Estimates for ideal, clean interfaces

ML-predicted r2SCAN+rVV10 predicts that Fe4N (111)/YH2 (111) has a separation work of 2.05 J m-2.
ML-predicted r2SCAN+rVV10 predicts that LiGa (110)/AgGaTe2 (103) (remark: this method failed a lab check: work of separation) has a separation work of 1.2 J m-2.
ML-predicted r2SCAN+rVV10 predicts that Hf(0001) on GeO2(0001) (quartz structure) (remark: this method failed a lab check: a work of adhesion's change between two substrates) has an ideal work of separation (W_sep) of 1.86 J m-2.
ML-predicted r2SCAN+rVV10 gives Be (0001)/Nb2C (0001) (anti-CdI2 structure) (remark: this method has passed no lab check, and failed one on pairs that react) an ideal work of separation (W_sep) of 4.5 J m-2.